{"formula": "melt-quenched amorphous As35Si23S42", "xc": "ML-HSE", "remark": "a learned potential made the glass", "predicted band gap Eg excluding band-tail states [eV]": 2.62}
{"formula": "fcc Cu", "case": "dilute Bi solute", "xc": "ML-r²SCAN", "heat of solution ΔH_sol from the pure element [eV]": 1.93}
{"formula": "calcium magnesium tin selenide (Ca3MgSn2Se7)", "sg": "R3", "xc": "ML-r2SCAN and r2SCAN+rVV10", "static εr": 18.0}
{"formula": "scandium titanium oxide (Sc2Ti2O7)", "sg": "C2/m", "case": "Si_Ti", "xc": "an ML model of the study of a defect (r2SCAN, against HSE06's band edges)", "remark": "further charges may be stable", "formation energy of the defect with the Fermi level at mid-gap, under growth conditions that favour it [eV]": -0.01}
{"formula": "Ti2ZnGeO6", "sg": "R3", "xc": "ML-r²SCAN", "static εr": 37.0}
{"formula": "YCu2/AlP(110) stack", "xc": "ML-r²SCAN", "interfacial energy γ [J m⁻²]": -0.32}
{"formula": "SrCaAl2", "sg": "Cmcm", "case": "(010) surface", "xc": "ML-RPBE", "DFT-RPBE adsorption energy E_ads of H [eV]": -0.29}
{"formula": "Li3TlF6", "sg": "R3", "xc": "ML-r²SCAN", "effective mass (holes) [m_0]": 6.8}